ML estimates.

When the (116) InPtRhMn surface [I$\bar{4}$m2] is calculated with ML-RPBE, the adsorption energy of N by RPBE is 0.52 eV.
When the (10$\bar{1}$) Ni$_{7}$Fe$_{5}$ surface [C2/m] is calculated with an ML model of the study of adsorption in HSE06+D4 (starting from r2SCAN's structures), the adsorption energy of CO by HSE06+D4 is -1.85 eV.
When the (001) Al$_{2}$Rh$_{2}$Ca surface [P4/nmm] is calculated with an ML model of the study of adsorption in HSE06 (starting from r2SCAN+rVV10's structures), the adsorption energy of CO by HSE06 is -1.69 eV.
When the (011) Al$_{2}$VTi$_{2}$ surface [Amm2] is calculated with ML-RPBE, the adsorption energy of Cl by RPBE is -2.17 eV.